1. barium strontium vanadium oxide Ba2SrV2O8 (space group R3m, No. 160), Sr vacancy (Vac_Sr): ML-HSE (remark: further charges may be stable) charge-state transition level (+/0) referenced to the VBM 0.89 eV
2. zirconium titanium nickel antimonide Zr2TiNi4Sb4 (space group I-42m, No. 121), Cr-on-Ti substitution (Cr_Ti): ML-r2SCAN with HSE06 band edges (remark: further charges may be stable) charge-state transition level (+/0) referenced to the VBM 0.27 eV
3. lanthanum copper oxide LaCuO2 (space group R-3m, No. 166), O vacancy (V_O): ML-DD-RSH-CAM (remark: further charges may be stable) charge-state transition level (+/0) referenced to the VBM 2.47 eV
4. Bi7Ga15O36PbPd (space group P1, No. 1), Li-on-Pd substitution (Li_Pd): ML-DD-RSH-CAM (remark: further charges may be stable) charge-state transition level (+/0) referenced to the VBM 0.67 eV
5. strontium aluminum oxide Sr3Al2O6 (space group C2/c, No. 15), Al on the O site (Al_O): ML-r2SCAN with HSE06 band edges (remark: further charges may be stable) charge-state transition level (+/0) referenced to the VBM 3.58 eV
6. potassium tantalum oxide KTa3O8 (space group Cmcm, No. 63), O self-interstitial (O_i): ML-r2SCAN with HSE06 band edges (remark: further charges may be stable) charge-state transition level (+/0) referenced to the VBM 1.47 eV
7. gadolinium aluminum oxide GdAlO3 (space group Pnma, No. 62), Co-on-Al substitution (Co_Al): ML-DD-RSH-CAM (remark: further charges may be stable) charge-state transition level (+/0) referenced to the VBM 1.37 eV
8. tungsten molybdenum selenide WMoSe4 (space group P-6m2, No. 187), Se on the Mo site (Se_Mo): ML-HSE (remark: further charges may be stable) charge-state transition level (+/0) referenced to the VBM 0.13 eV
9. Sr2TaNiS5 (space group P21), interstitial H: ML-HSE (remark: further charges may be stable) charge-state transition level (+/0) referenced to the VBM 0.98 eV
10. rhodium aluminum oxide Rh3AlO6 (space group R-3, No. 148), O self-interstitial (O_i): ML-r2SCAN with HSE06 band edges (remark: further charges may be stable) charge-state transition level (+/0) referenced to the VBM 0.62 eV
11. Y8OsSi7O28 (space group Cm), Os on Y's site: ML-HSE (remark: further charges may be stable) charge-state transition level (+/0) referenced to the VBM 0.97 eV
12. Ga2MgN4Si (space group I-42m, No. 121), P-on-Si substitution (P_Si): ML-HSE (remark: further charges may be stable) charge-state transition level (+/0) referenced to the VBM 4.19 eV